Estimates from a network trained on simulations for possibly hypothetical materials (not first-principles results)

Calculations on the junction between PbSnO3 and KSb0.5Nb0.5O3 grown on PbSnO3(001) with an ML model of a dielectric-dependent hybrid with spin–orbit coupling (remark: this method failed a lab check) yield an Ev(PbSnO3) - Ev(KNb0.5Sb0.5O3) of 0.75 eV.

With an ML model of a dielectric-dependent hybrid with spin–orbit coupling, we obtain for AgNbO3/YLuO3 on SrTiO3(001) (remark: this method failed a lab check) an Ev(AgNbO3) - Ev(YLuO3) of 0.42 eV.

Calculations on SrHfO3/KTaO3 on KTa0.25Nb0.75O3(001) with an ML model of a dielectric-dependent hybrid with spin–orbit coupling (remark: this method failed a lab check) yield an Ev(SrHfO3) - Ev(KTaO3) of -0.19 eV.

With an ML model of a dielectric-dependent hybrid with spin–orbit coupling, we obtain for the junction between NaTaO3 and NaSbO3 grown on SrZrO3(001) (remark: this method failed a lab check) an Ev(NaTaO3) - Ev(NaSbO3) of 0.36 eV.